Estimated by a model fitted to DFT

We ran estimated HSE06 hybrid DFT on interstitial Cu diffusion in zinc-blende BAs in #216 (q=0) and found that its migration barrier is 0.96 eV.

We ran ML-predicted HSE06 hybrid DFT on substitutional F on the O site adjacent to substitutional Sn on the La site in hexagonal La$_2$O$_3$ and found that its E$_b$ (energy cost of separating the pair) for (F$_\text{O}$-Sn$_\text{La}$)′′ formed from F$_\text{O}^{•}$ + Sn$_\text{La}$′′′ is 0.74 eV.

We ran estimated HSE06 hybrid DFT on Al on Sn's site next to interstitial Cr in alpha-SnO in P4/nmm and found that its E$_b$ (energy cost of separating the pair) for (Al$_\text{Sn}$-Cr$_\text{i}$)$^{•}$ formed from Al$_\text{Sn}$′ + Cr$_\text{i}^{••}$ is 1.13 eV.

When substitutional C on the O site adjacent to substitutional Fe on the In site in cubic In$_2$O$_3$ is calculated with ML-estimated HSE06 hybrid DFT, the E$_b$ (energy cost of separating the pair) for (C$_\text{O}$-Fe$_\text{In}$)$^{•}$ formed from C$_\text{O}^{••}$ + Fe$_\text{In}$′ is 1.91 eV.

We ran surrogate HSE06 hybrid DFT on substitutional As on the Si site adjacent to substitutional Ca on the Si site in sinoite (Si$_2$N$_2$O) (remark: shallow levels aren't counted) and found that its (+2/+1) defect level above the top of the valence band is 0.08 eV.

We ran ML-HSE06 hybrid DFT on substitutional La on the Hf site adjacent to an O interstitial in m-HfO$_2$ and found that its E$_b$ (energy cost of separating the pair) for (La$_\text{Hf}$-O$_\text{i}$)′′′ formed from La$_\text{Hf}$′ + O$_\text{i}$′′ is 0.17 eV.

We ran ML-predicted HSE06 hybrid DFT on interstitial C adjacent to interstitial H in InP and found that its E$_b$ (energy cost of separating the pair) for (C$_\text{i}$-H$_\text{i}$)$^{×}$ formed from C$_\text{i}$′ + H$_\text{i}^{•}$ is 1.77 eV.

When interstitial Sb diffusion in Ge (q=0) is calculated with estimated r2SCAN meta-GGA, the migration barrier is 0.71 eV.

When interstitial Ag diffusion in cuprite Cu$_2$O in #224 (q=+1) is calculated with estimated HSE06 hybrid DFT, the migration barrier is 0.29 eV.

When As on Ga's site next to interstitial Na in wurtzite GaN in P63mc is calculated with estimated HSE06 hybrid DFT (remark: shallow levels aren't counted), the (+3/+1) defect level below the bottom of the conduction band is 1.35 eV.

When substitutional Mg on the Si site adjacent to interstitial F in 4H-SiC is calculated with estimated HSE06 hybrid DFT (remark: shallow levels aren't counted), the (+1/0) defect level below the bottom of the conduction band is 2.62 eV.

We ran ML-HSE06 hybrid DFT on Lu on La's site next to Mg on Al's site in rhombohedral LaAlO3 in R-3c and found that its E$_b$ (energy cost of separating the pair) for (Lu$_\text{La}$-Mg$_\text{Al}$)$^{×}$ formed from Lu$_\text{La}^{×}$ + Mg$_\text{Al}^{×}$ is 0.2 eV.

We ran ML-estimated HSE06 hybrid DFT on a vacancy of Si next to interstitial F in alpha-quartz SiO2 in P3221 (remark: shallow levels aren't counted) and found that its (-1/-3) defect level above the top of the valence band is 5.03 eV.

We ran ML-estimated HSE06 hybrid DFT on substitutional Mg on the Si site adjacent to substitutional Mg on the Si site in HfSiO$_4$ in #141 (remark: shallow levels aren't counted) and found that its (-3/-4) defect level above the top of the valence band is 2.85 eV.

When substitutional C on the Al site adjacent to substitutional F on the O site in θ-Al$_2$O$_3$ in #12 is calculated with estimated HSE06 hybrid DFT (remark: shallow levels aren't counted), the (+1/0) defect level above the top of the valence band is 4 eV.

We ran estimated HSE06 hybrid DFT on interstitial B diffusion in bixbyite Y$_2$O$_3$ in #206 (q=+3) and found that its migration barrier is 2.12 eV.

We ran surrogate HSE06 hybrid DFT on substitutional Mg on the Al site adjacent to interstitial O in AlAs and found that its E$_b$ (energy cost of separating the pair) for neutral pair from neutral constituents is 0.21 eV.

We ran surrogate r2SCAN meta-GGA on interstitial Mo diffusion in GaP (q=+4) and found that its migration barrier is 1.95 eV.

We ran ML-estimated HSE06 hybrid DFT on a vacancy of In next to interstitial Mn in InGaZnO4 in P2/m (an ordered alloy) (remark: shallow levels aren't counted) and found that its (+1/0) defect level above the top of the valence band is 1.21 eV.

When substitutional F on the Te site adjacent to substitutional Si on the Cd site in CdTe is calculated with surrogate HSE06 hybrid DFT, the E$_b$ (energy cost of separating the pair) for (F$_\text{Te}$-Si$_\text{Cd}$)′ formed from F$_\text{Te}$′ + Si$_\text{Cd}^{×}$ is 1.12 eV.

We ran surrogate HSE06 hybrid DFT on substitutional Ag on the Zn site adjacent to substitutional Br on the O site in ZnO and found that its E$_b$ (energy cost of separating the pair) for neutral pair from neutral constituents is 2.21 eV.

We ran surrogate HSE06 hybrid DFT on substitutional C on the S site adjacent to substitutional Cu on the Mo site in molybdenite (MoS$_2$) in #194 and found that its E$_b$ (energy cost of separating the pair) for (C$_\text{S}$-Cu$_\text{Mo}$)′′ formed from C$_\text{S}$′ + Cu$_\text{Mo}$′ is 0.61 eV.

We ran ML-predicted HSE06 hybrid DFT on substitutional Sn on the Ge site adjacent to substitutional Sn on the Ge site in quartz-type GeO$_2$ and found that its E$_b$ (energy cost of separating the pair) for E$_F$ = E$_v$ + E$_g$/2 is -0.1 eV.

When substitutional Mn on the Al site adjacent to substitutional Re on the Al site in AlN is calculated with ML-predicted HSE06 hybrid DFT, the E$_b$ (energy cost of separating the pair) for (Mn$_\text{Al}$-Re$_\text{Al}$)$^{•••}$ formed from Mn$_\text{Al}^{•}$ + Re$_\text{Al}^{••}$ is -0.54 eV.